Estimated by a model fitted to DFT

orthorhombic TiP2S6(100) covered by cubic GaP(100) by estimated r²SCAN+rVV10 -> work of separation 0.31 J m-2
trigonal MgBe2N2(0001) covered by bcc Na(110) by estimated r²SCAN+rVV10 (remark: this method failed a lab check: work of separation) -> work of separation 0.28 J m-2
cubic NaCl(110) covered by cubic LuS(100) by estimated r²SCAN+rVV10 (remark: this method failed a lab check: work of separation) -> work of separation 0.52 J m-2
interface between Hf(0001) and orthorhombic perovskite-type SrSnO3(001) by estimated r²SCAN+rVV10 (remark: this method failed a lab check: a work of adhesion's change between two substrates) -> work of separation 4.68 J m-2
tetragonal WSi2(001) covered by fcc Au(111) by estimated r²SCAN+rVV10 -> work of separation 2.52 J m-2
perovskite GdGaO3(001) covered by monoclinic BiO2(100) by estimated r²SCAN+rVV10 -> work of separation 1.22 J m-2
hexagonal InN(10-10) covered by tetragonal LuVO4(110) by estimated r²SCAN+rVV10 -> work of separation 0.98 J m-2
aragonite-type LaBO3(011) covered by fcc Au(111) by estimated r²SCAN+rVV10 (remark: this method failed a lab check: work of separation) -> work of separation 0.61 J m-2
tetragonal CaHCl(001) covered by cubic Yb(111) by estimated r²SCAN+rVV10 (remark: this method failed a lab check: work of separation) -> work of separation 0.34 J m-2
monoclinic TaON(111) covered by monoclinic Ni3Sn4(001) by estimated r²SCAN+rVV10 (remark: this method failed a lab check: work of separation) -> work of separation 1.15 J m-2
rhombohedral CaGa2As2(10-14) covered by cubic KMgF3(100) by estimated r²SCAN+rVV10 -> work of separation 0.64 J m-2
Cmcm CrB(010) on P63/mmc CuScO2(10-10) by estimated r²SCAN+rVV10 (remark: this method failed a lab check: work of separation) -> work of separation 2.06 J m-2
tetragonal Sn(110) covered by cubic MgAu(111) by estimated r²SCAN+rVV10 -> work of separation 1.56 J m-2
cubic Ni3Ge(100) covered by B2 HoRh(110) by estimated r²SCAN+rVV10 -> work of separation 3.86 J m-2
trigonal MgAl2C2(0001) covered by cubic CaSe(100) by estimated r²SCAN+rVV10 -> work of separation 0.6 J m-2
orthorhombic CrB(021) covered by hexagonal NbAu2(11-20) by estimated r²SCAN+rVV10 -> work of separation 4.39 J m-2